Estimates for ideal, clean interfaces

| Crystal | Method | Remark | Result |
|---|---|---|---|
| Bi(0001)/C49-structured TiSi<sub>2</sub>(111) interface | estimated r2SCAN+rVV10 | this method has passed no lab check, and failed one on pairs that react | separation work 0.68 J m-2 |
| tetragonal Mo<sub>5</sub>Ge<sub>3</sub>(110)/fcc Au(111) | estimated r2SCAN+rVV10 | - | ideal work of separation (W<sub>sep</sub>) 2.97 J m-2 |
| In(101)/YB-terminated YB<sub>2</sub>(11−21) interface | estimated r2SCAN+rVV10 | this method has passed no lab check, and failed one on pairs that react | separation work 1.55 J m-2 |
| Im-3m V(100) on Fm-3m ScSb(100) | estimated r2SCAN+rVV10 | - | ideal work of separation (W<sub>sep</sub>) 3 J m-2 |
| orthorhombic Ba<sub>2</sub>PdF<sub>6</sub>(100)/cubic HfPdSn(100) | estimated r2SCAN+rVV10 | - | ideal work of separation (W<sub>sep</sub>) 1.98 J m-2 |
| bcc Li(110)/tetragonal Zr<sub>3</sub>Te(100) | estimated r2SCAN+rVV10 | - | ideal work of separation (W<sub>sep</sub>) 1.54 J m-2 |
| trigonal TiSe<sub>2</sub>(0001)/monoclinic Te<sub>2</sub>O<sub>5</sub>(100) | estimated r2SCAN+rVV10 | this method failed a lab check: work of separation | ideal work of separation (W<sub>sep</sub>) 0.22 J m-2 |
| cubic Co<sub>2</sub>MnGa(100)/perovskite Ti<sub>3</sub>AlC(110) | estimated r2SCAN+rVV10 | - | ideal work of separation (W<sub>sep</sub>) 4.86 J m-2 |
| Pt(111)/Si-terminated Mo<sub>5</sub>Si<sub>3</sub>(110) interface | estimated r2SCAN+rVV10 | this method has passed no lab check, and failed one on pairs that react | separation work 4.3 J m-2 |
| hexagonal SrAs(10-10)/rock-salt KI(110) | estimated r2SCAN+rVV10 | - | ideal work of separation (W<sub>sep</sub>) 0.53 J m-2 |
| fluorite-type PtIn<sub>2</sub>(110)/cubic Nb<sub>3</sub>Pt(110) | estimated r2SCAN+rVV10 | - | ideal work of separation (W<sub>sep</sub>) 3.2 J m-2 |
| rhombohedral NdAlO<sub>3</sub>(11-20)/monoclinic Sr<sub>2</sub>B<sub>2</sub>O<sub>5</sub>(001) | estimated r2SCAN+rVV10 | - | ideal work of separation (W<sub>sep</sub>) 1.39 J m-2 |
| hexagonal WN(0001)/4H-CdBr<sub>2</sub>(0001) [4H polytype] | estimated r2SCAN+rVV10 | this method failed a lab check: work of separation | ideal work of separation (W<sub>sep</sub>) 0.41 J m-2 |
| Pm-3m Ni3Si(100) on Fm-3m HfN(100) | estimated r2SCAN+rVV10 | - | ideal work of separation (W<sub>sep</sub>) 3.66 J m-2 |
| rock-salt MgO(100)/tetragonal ZnF<sub>2</sub>(101) | estimated r2SCAN+rVV10 | - | ideal work of separation (W<sub>sep</sub>) 0.69 J m-2 |
| orthorhombic ScGe(010)/orthorhombic PtSi(101) | estimated r2SCAN+rVV10 | - | ideal work of separation (W<sub>sep</sub>) 2.85 J m-2 |
| orthorhombic InGaN<sub>2</sub>(010) [wurtzite (10-10)]/wurtzite-derived Zn<sub>2</sub>PN<sub>3</sub>(100) | estimated r2SCAN+rVV10 | - | ideal work of separation (W<sub>sep</sub>) 1.68 J m-2 |
| CaCu5-type ThIr<sub>5</sub>(0001)/tetragonal TaO<sub>2</sub>(110) | estimated r2SCAN+rVV10 | - | ideal work of separation (W<sub>sep</sub>) 3.04 J m-2 |
| Sb(0001)/InTaO<sub>4</sub>(010) interface | estimated r2SCAN+rVV10 | this method failed a lab check: a work of adhesion's change between two substrates | separation work 0.47 J m-2 |
| Sr(111)/ZrSi(210) interface | estimated r2SCAN+rVV10 | this method has passed no lab check, and failed one on pairs that react | separation work 1.57 J m-2 |
| cubic CoAl(111)/hexagonal CdS(0001)A | estimated r2SCAN+rVV10 | this method failed a lab check: work of separation | ideal work of separation (W<sub>sep</sub>) 2.11 J m-2 |
| P63/mcm Zr5Al3C(0001) on Immm Sr2PdO3(001) | estimated r2SCAN+rVV10 | this method failed a lab check: work of separation | ideal work of separation (W<sub>sep</sub>) 1.84 J m-2 |
| fcc Cu(111)/AuCu3-type TmIn<sub>3</sub>(110) | estimated r2SCAN+rVV10 | - | ideal work of separation (W<sub>sep</sub>) 2.29 J m-2 |
| Fm-3m CoSi2(110) on F-43m GaP(100) | estimated r2SCAN+rVV10 | this method failed a lab check: work of separation | ideal work of separation (W<sub>sep</sub>) 2.07 J m-2 |